Estimates, from a fitted model

For each compound: ML-estimated band gap [electronvolts]; ML-estimated total thermal conductivity [W/(m K)]; ML-estimated Debye temperature [K]; ML-estimated volume per atom [Å³]
NaGa(SeO4)2, 4.59, 3.05, 350, 12.99
BeSnSb₂ (I-42d, No. 122), 0.51, 8.3, 270, 27.2
LiAlS2, 4.84, 10.4, 420, 19.69
Ta2CdO6, 3.92, 3.71, 410, 12.14
Ba₂CoBr₆, 3.20, 0.77, 160, 30.6
ZnSb₂MoS₇, 1.71, 1.15, 220, 23.4
AsNa(IO₄)₂, 3.95, 1.18, 270, 14.72
Gd₃WO₆Br₃, 3.40, 1.32, 270, 16.51
K2ZrS3, 2.51, 1.69, 240, 27.5
Zn₂NiO₃, 3.45, 7.7, 500, 9.85
Br3GeK, 2.93, 0.52, 140, 33.4
BaSn0.9Co0.1O3, 2.83, 4.86, 470, 13.92
La₀.₉₆Nd₀.₀₄IrO₃, 1.23, 4.30, 350, 12.68
Sr3Ga6W2Se16, 1.93, 0.72, 200, 25.5
Co0.69Ni0.31TiO3, 2.21, 3.14, 570, 10.34
HgLa₂O₄, 3.28, 2.24, 260, 17.18